Estimates, from a fitted model

# ML-estimated band gap [eV]; ML-estimated formation enthalpy per atom [eV/atom]
Sn0.9628Ge0.0196Te is 0.22 -0.30
Ca₅Ta₄O₁₅ is 4.47 -3.31
Na₄Dy₂Te₄O₁₃ is 3.85 -2.05
Cs₂BaP₂S₆ is 4.11 -1.30
SbSeCl is 1.96 -0.56
K2Ga3AgSe6 is 1.94 -0.91
Ag₃PSe₃ is 1.99 -0.15
Li0.9K0.1BrO3 is 5.67 -0.75